This document contains no calculations or measurements, only machine-learned estimates of what each named method would give. Some random noise has been added.

[estimated HSE06] The binding energy (positive if they attract) (between neutral defects) for the Fᵢ–Mnᵢ center in Si is 0.8 eV.
With exchange and correlation described by estimated r2SCAN, the work of adhesion (energy per area to part the interface into relaxed surfaces, leaving the impurity where the energy is lower) for Sr(001) on BaO-ended BaZrO₃(001) with 2.8 H atoms per square nanometre trapped beneath the film (remark: not checked against measurements) is 0.82 J/m^2.
Checked the estimated HSE06 binding energy Eb (energy cost of separating the pair) for neutral pair from neutral constituents for a S substitutional complexed with the Al interstitial in elemental silicon-I and got 1.68 eV.
In estimated HSE06, the overall binding energy associated with a vacancy decorated with two Be and one C on adjacent substitutional sites in diamond-cubic germanium (Fd-3m, no. 227) (remark: all defects neutral) is 1.26 eV.
For the Sn-on-Si substitution located at the SiGe(100)/Yb₃Si₅ (AlB2 type with ordered vacancies) boundary (remark: an idealized interface), the interface segregation energy (lowest-energy interface site minus semiconductor bulk site) at the estimated r2SCAN level of theory is 0.0 eV.
For a defect pair of manganese in an interstitial position and a nitrogen self-interstitial in beta-Si3N4, the binding energy of the complex (positive if bound) for neutral pair from neutral constituents at the estimated HSE06 level of theory is 5.39 eV.
Estimated HSE06 predicts the pairing energy (> 0 is attractive) for neutral defects for the complex formed by substitutional cobalt and substitutional nitrogen (CoGe–NGe) in diamond-cubic Ge to be about 1.7 eV.
For the Tl(0001)/Ti₂N(110) stack with an amount of B equivalent to 0.90 ML between the layers (remark: not checked against measurements), estimated r2SCAN gives the work of separation (relaxed, with the impurity staying on whichever surface gives the lower energy) as 1.5 J/m^2.
The minimum segregation energy (interface minus semiconductor interior, at the most favourable site) obtained with estimated r2SCAN for one Zn atom in an interstitial position located at the Si(100)/amorphous TaYO₄ boundary (remark: an idealized interface; a learned potential made the glass) is about -1.31 eV.
In this work, the work of adhesion (energy per area to part the interface into relaxed surfaces, leaving the impurity where the energy is lower) for Ag(111) deposited over N at a coverage of 1/4 ML on Ni₂Si(210) (remark: not checked against measurements) at the estimated r2SCAN level is 1.7 J/m^2.
The film-substrate work of separation (including relaxation, with the impurity remaining on the surface where it is more stable) obtained with estimated r2SCAN+rVV10 for a layer of Al₃Sc(111) on a substrate of B-ended HfB₂(0001) with Si impurities at 2.7e14 cm⁻² sandwiched between them (remark: this method has passed no lab check, and failed one on pairs that react) is 1.89 J/m^2.
In the estimated r2SCAN+rVV10 description of the interface between Al(111) and LiF(001) containing Mg at a coverage of 3/4 ML (remark: this method failed a lab check: a work of adhesion's change between two substrates), the interfacial work of separation is about 0.3 J/m^2.
Evaluating the pairing energy (isolated defects minus complex) for neutral defects for vanadium at the Si position complexed with an interstitial Co atom in zinc-blende GeSi (atomically ordered alloy) with estimated HSE06 gives about 1.3 eV.
